These calculated values have been blurred a little, so none is exact.

Approximate DFT-HSE06 | the N$_{\mathrm{O}}$–Si$_{\mathrm{Ge}}$ pair in alpha-quartz GeO$_{2}$ | binding energy E$_{b}$ for Fermi energy at the conduction band edge (positive if bound) | -0.61 eV
In the case of a TiPt$_{8}$ contact on ZnO(0001) (remark: this method failed its lab check), the Schottky barrier height for holes from approximate r2SCAN with HSE06 band edges is 2.63 eV.
The value we adopt for the approximate DFT-r2SCAN highest solute-jump saddle-point energy E$_{sp}$ of the F–vacancy pair moving on the O sublattice in β-Ga$_{2}$O$_{3}$ (C2/m, No. 12, charge state +1) is 3.58 eV.
The predicted segregation energy relative to the bulk for Al in a void of the film (site 1, with 2 Ti and 6 Si as neighbours) at a contact of amorphous Ti0.50Si0.50 on Si, wide sample 3, using approximate HSE06 with spin–orbit coupling, is about -0.5 eV.
The predicted Schottky barrier height for electrons for a cubic MgAg(110)/hexagonal Si$_{3}$N$_{4}$(10$\bar{1}$0) Schottky contact (remark: this method failed a lab check: a barrier's change between two metals on one substrate), using approximate r2SCAN+rVV10 with HSE06 band edges, is 3.88 eV.
Question: For the F$_{\mathrm{N}}$–P$_{\mathrm{N}}$ pair in GaN, what is the binding energy E$_{b}$ for neutral pair from neutral constituents (positive if bound) in approximate DFT-HSE06? Answer: about 0.9 eV.
